Surrogate-model predictions

When Fddd TiSi2(010) on I4/mmm Pt2Si(100) is calculated with estimated r2SCAN+rVV10, the ideal work of separation is 3.01 J/m^2.
When Al(001) on MoSi2(110) (molybdenum disilicide structure) is calculated with estimated r2SCAN+rVV10 (remark: this method has passed no lab check, and failed one on pairs that react), the ideal work of separation is 2.57 J/m^2.
We ran estimated r2SCAN+rVV10 on a film of cubic FeCo(110) on trigonal CaMg2Sb2(0001) (remark: this method failed a lab check: work of separation) and found that its ideal work of separation is 1.78 J/m^2.
We ran estimated r2SCAN+rVV10 on a film of cubic ScS(100) on cubic MgAg(100) and found that its ideal work of separation is 0.98 J/m^2.
We ran estimated r2SCAN+rVV10 on a film of hexagonal MgB2(10-11) on cubic MgAu(100) and found that its ideal work of separation is 2.11 J/m^2.
We ran estimated r2SCAN+rVV10 on a film of orthorhombic PbBr2(001) on rhombohedral LiRhO2(0001) and found that its ideal work of separation is 0.4 J/m^2.
When Fm-3m TaN(100) on Fm-3m Rb2PtCl6(100) is calculated with estimated r2SCAN+rVV10 (remark: this method failed a lab check: work of separation), the ideal work of separation is 0.45 J/m^2.
When F-43m ZnTe(110) on I4/mmm KrF2(101) is calculated with estimated r2SCAN+rVV10, the ideal work of separation is 1.29 J/m^2.
When a film of hexagonal Sc5Si3(0001) on cubic CaO(100) is calculated with estimated r2SCAN+rVV10 (remark: this method failed a lab check: work of separation), the ideal work of separation is 1.29 J/m^2.
When a film of hexagonal WC(11-20) on orthorhombic PtGe2(010) is calculated with estimated r2SCAN+rVV10, the ideal work of separation is 2.98 J/m^2.
When a film of cubic Ni(100) on monoclinic ScTaO4(010) is calculated with estimated r2SCAN+rVV10 (remark: this method failed a lab check: work of separation), the ideal work of separation is 1.53 J/m^2.
We ran estimated r2SCAN+rVV10 on a film of hexagonal Nb4AlC3(0001) on cubic Nb3Sn(110) and found that its ideal work of separation is 4.28 J/m^2.
We ran estimated r2SCAN+rVV10 on P6/mmm HfB2(11-20) on Pnma TaVO5(101) (remark: this method failed a lab check: work of separation) and found that its ideal work of separation is 1.79 J/m^2.
When P6/mmm TaB2(10-11) on I4/mcm CoSn2(100) is calculated with estimated r2SCAN+rVV10, the ideal work of separation is 1.45 J/m^2.
We ran estimated r2SCAN+rVV10 on a film of cubic Co2FeAl(110) on tetragonal V5Si3(110) and found that its ideal work of separation is 4.8 J/m^2.
When Cu(111)/Al-terminated Ti2AlN(0001) (211 MAX structure) is calculated with estimated r2SCAN+rVV10 (remark: this method has passed no lab check, and failed one on pairs that react), the ideal work of separation is 3.3 J/m^2.